Rough figures, taken from calculations and perturbed at random.

For Al on Ge's site next to Al on Ge's site in α-quartz GeO2 (P3121) (remark: the host may rearrange around Al_Ge–Al_Ge(0)), we find the approximate HSE binding energy (positive if they attract) (between neutral defects) to be about 0.25 eV.
The approximate HSE data give the binding energy (positive if they attract) (between neutral defects) for a complex of a sulfur substitutional on phosphorus and a silicon substitutional on indium in zinc-blende indium phosphide as about -0.38 eV.
For a complex of a fluorine substitutional on oxygen and a silicon substitutional on germanium in alpha-quartz germania (P3_121), we find the approximate HSE binding energy (positive if they attract) (between neutral defects) to be -0.1 eV.
Note on a complex of an oxygen substitutional on sulfur and a tungsten substitutional on molybdenum in 2H-molybdenum disulphide (P6_3/mmc): binding energy (positive if they attract) (between neutral defects) with approximate HSE is 0.04 eV.
[approximate HSE] The binding energy (positive if they attract) (between neutral defects) for a complex of a carbon substitutional on oxygen and an yttrium substitutional on zirconium in monoclinic zirconium dioxide is about 3.16 eV.
At the approximate HSE level, the binding energy (positive if they attract) (between neutral defects) for a complex of a nitrogen substitutional on oxygen and a tantalum substitutional on tin in rutile tin dioxide is about 0.79 eV.
This section concerns a complex of a nitrogen substitutional on oxygen and a nitrogen substitutional on oxygen in anatase titanium dioxide (I4_1/amd) (remark: a level of N_O–N_O may be missing), whose binding energy (positive if they attract) (between neutral defects) in approximate HSE is 2.09 eV.
Using approximate HSE, we find that the binding energy (positive if they attract) (between neutral defects) for a complex of an oxygen substitutional on nitrogen and silicon on the nitrogen site in beta-silicon nitride (P6_3/m) (remark: the host may rearrange around O_N(0)) is 2.9 eV.
Density functional theory with approximate HSE puts the binding energy (positive if they attract) (between neutral defects) for a complex of a hafnium substitutional on lanthanum and a nitrogen substitutional on oxygen in A-lanthana (remark: a level of Hf_La(0) may be missing) at about 3.32 eV.
The approximate HSE data give the binding energy (positive if they attract) (between neutral defects) for a complex of a carbon substitutional on nitrogen and a boron vacancy in hexagonal boron nitride (remark: C_N–v_B(0) can rearrange into a lower defect; C_N–v_B can rearrange into a lower defect; v_B can rearrange into a lower defect) as about 2.51 eV.
If approximate HSE is used for a complex of a fluorine substitutional on oxygen and a zirconium substitutional on indium in cubic indium(III) oxide, the resulting binding energy (positive if they attract) (between neutral defects) is -0.39 eV.
Our approximate HSE estimate of the binding energy (positive if they attract) (between neutral defects) for a complex of a beryllium substitutional on gallium and a zinc substitutional on gallium in gallium antimonide-I is about -0.5 eV.
Evaluating the binding energy (positive if they attract) (between neutral defects) for a complex of phosphorus on the indium site and a selenium substitutional on phosphorus in cubic indium phosphide (F-43m) with approximate HSE gives about 0.98 eV.
For a complex of germanium on a lattice site and an interstitial nitrogen atom in diamond cubic silicon, the approximate HSE binding energy (positive if they attract) (between neutral defects) is about 0.3 eV.
Evaluating the binding energy (positive if they attract) (between neutral defects) for a complex of a fluorine substitutional on sulfur and a niobium substitutional on molybdenum in 2H-molybdenum disulphide with approximate HSE gives about 1.64 eV.
Based on approximate HSE, the binding energy (positive if they attract) (between neutral defects) for a complex of a tin substitutional on indium and an interstitial fluorine atom in IGZO (P2/m, atomically ordered alloy) (remark: Sn_In–F_i(0) is lower with its parts further apart; Sn_In–F_i can rearrange into a lower defect; F_i can rearrange into a lower defect) is estimated at 2.40 eV.
The predicted binding energy (positive if they attract) (between neutral defects) for a complex of a fluorine substitutional on oxygen and a titanium substitutional on hafnium in polar orthorhombic hafnia (Pca2_1), using approximate HSE, is 2.82 eV.
In the case of a complex of an aluminum substitutional on gallium and a zinc vacancy in IGZO (P2/m, atomically ordered alloy) (remark: the host may rearrange around Al_Ga–v_Zn(0); Al_Ga–v_Zn can rearrange into a lower defect; the host may rearrange around v_Zn(0)), the binding energy (positive if they attract) (between neutral defects) from approximate HSE is about -0.5 eV.
